Machine-learning estimates, not calculations

Calculations on the sodium–oxygen complex (Na(i)–O(i)) in corundum (aluminum oxide) with surrogate HSE06 (remark: shallow levels aren't counted) yield a charge-state transition level (2+/1+) referenced to the VBM of 0.75 eV.
Calculations on the carbon–carbon complex (C(In)–C(O)) in cubic indium(III) oxide with ML-estimated HSE06 (remark: shallow levels aren't counted) yield a charge-state transition level (5+/4+) referenced to the VBM of 1.69 eV.
Calculations on the tin–zirconium complex (Sn(Mo)–Zr(Mo)) in 2H-molybdenum disulphide with surrogate HSE06 (remark: shallow levels aren't counted) yield a charge-state transition level (2-/3-) referenced to the VBM of 0.97 eV.
With ML-predicted HSE06, we obtain for the magnesium–titanium complex (Mg(Sn)–Ti(Sn)) in rutile stannic oxide (remark: shallow levels aren't counted) a charge-state transition level (1-/2-) referenced to the VBM of 1.5 eV.
Calculations on the aluminum–palladium complex (Al(Si)–Pd(Si)) in 3C-silicon carbide with ML-HSE06 (remark: shallow levels aren't counted) yield a charge-state transition level (1-/2-) referenced to the VBM of 1.4 eV.
With ML-estimated HSE06, we obtain for the lithium–rhenium complex (Li(Al)–Re(Al)) in rhombohedral LAO (remark: shallow levels aren't counted) a charge-state transition level (4+/2+) referenced to the VBM of 0.25 eV.
With ML-estimated HSE06, we obtain for the palladium–lithium complex (Pd(Si)–Li(i)) in silicon-I (remark: shallow levels aren't counted) a charge-state transition level (1+/0) referenced to the VBM of 0.49 eV.
Calculations on W on Y's site next to interstitial Li in cubic Y2O3 (Ia-3) with ML-predicted HSE06 (remark: shallow levels aren't counted) yield a charge-state transition level (3+/2+) referenced to the VBM of 2.7 eV.